# Approximate values from a learned model for materials that may not exist

Within ML-r2SCAN+SOC, the holmium magnesium hafnium oxide Ho₂MgHfO₆ (#14) is found to have an energy separation of the spin-split conduction bands of 0.0 meV.

Oᵢ in KNO₃ (nitrate of potash) (#2) (in the growth environment that most promotes this defect) was studied in ML-r2SCAN with HSE06 band edges (remark: further charges may be stable), where its E_f(q = +1, E_F = E_VBM) equals 1.24 eV.

BiTaO₄ (bismuth orthotantalate) (#14) was studied in ML-GW (G₀W₀@r2SCAN), where its estimated lowest direct energy gap with spin–orbit effects equals 3.77 eV.

Si0.09375Ge0.90625/Zn0.8125Mg0.1875Se on Ge(001) was studied in ML-HSE06+SOC, where its estimated band gap E_g of Zn₀.₈₁₂₅Mg₀.₁₈₇₅Se equals 2.42 eV.

Within ML-DFT (r2SCAN), BiB₂O₄F (#2) is found to have a stabilisation energy of the electron polaron of 286 meV.

La₆GeAs₂Te₃ (#12) was studied in ML-r2SCAN+rVV10, where its absorptive part of the interband relative permittivity at 5 eV equals 9.3.

Sc₃B₃N (#166) was studied in ML-DFT (r2SCAN), where its reflectivity for light of wavelength 633 nm equals 37.5 %.

Within ML-r2SCAN+U, Ga₂CrSr₃RbCs₂F₁₈ (#14) is found to have a maximum phonon frequency of 603 cm⁻¹.

Within ML-DFT (r2SCAN), the strontium lutetium scandium telluride SrLuScTe₄ (#11) is found to have a volume of 33.2 Å³ per atom.

SrCrSnAs (I4/mmm) was studied in ML-r2SCAN+rVV10, where its abs. cross section per particle volume (small sphere in water, 400–700 nm) equals 18.8 μm²/μm³.

Within ML-r2SCAN+rVV10, the calcium indium selenide CaIn₂Se₄ (#97) is found to have a m_h (∥ ab) of 0.84 m_0.

Ta3O7F (Cmmm) was studied in ML-r2SCAN+SOC, where its spin splitting ΔE_VB equals 0.00 meV.

Pb₁₀H₂₀Se₂ (#4) was studied in ML-r2SCAN+rVV10, where its volume equals 16.7 Å³ per atom.

Fe₇Cu₃ intermetallic (#12) was studied in ML-DFT (r2SCAN), where its unsigned degree of spin polarisation at E_F equals 50.3 %.

Within ML-DFT (r2SCAN), the strontium chromium tungsten oxide Sr₆Cr₂W₆O₂₅ (#15) is found to have a CIELAB lightness L* of 42.6.

Within ML-DFT (r2SCAN), the cesium boride CsB₈ (#70) is found to have an elastic constant C66 of 96.5 GPa.